{"formula": "BaNiO5Tm2", "sg": "Immm", "xc": "ML-r²SCAN+U", "hole effective mass along [001] [m_e]": 3.1}
{"formula": "Cs4Y2ZrSe9", "sg": "C2/c", "xc": "ML-r²SCAN+rVV10", "hole effective mass along [001] [m_e]": 1.82}
{"formula": "BaHf2Mg2Se6Te", "sg": "Cc", "xc": "ML-r²SCAN+rVV10", "hole effective mass along [001] [m_e]": 0.76}
{"formula": "IrSi3Tc", "sg": "Pna21", "xc": "ML-r2SCAN", "hole effective mass along [001] [m_e]": 0.64}
{"formula": "Li2Ca2SiTe", "sg": "Pmc21", "xc": "ML-r2SCAN", "hole effective mass along [001] [m_e]": 0.74}
{"formula": "AgBiS6SnY2", "sg": "Pnma", "xc": "ML-r²SCAN+rVV10", "hole effective mass along [001] [m_e]": 1.43}
{"formula": "Bi2Sr3", "sg": "P-3m1", "xc": "ML-r²SCAN+rVV10", "hole effective mass along [001] [m_e]": 0.092}
{"formula": "AsBrF6Hg", "sg": "C2", "xc": "ML-r2SCAN", "hole effective mass along [001] [m_e]": 2.53}
{"formula": "CuInSSe", "sg": "I212121", "xc": "ML-r2SCAN", "hole effective mass along [001] [m_e]": 0.89}
{"formula": "O9PbSi4", "sg": "Cmcm", "xc": "ML-r2SCAN", "hole effective mass along [001] [m_e]": 3.6}
{"formula": "CsMoO7Tc", "sg": "Pma2", "xc": "ML-r²SCAN+U", "hole effective mass along [001] [m_e]": 13.1}
{"formula": "Cs4H9Li3Rb2", "sg": "P-3", "xc": "ML-r²SCAN+rVV10", "hole effective mass along [001] [m_e]": 2.08}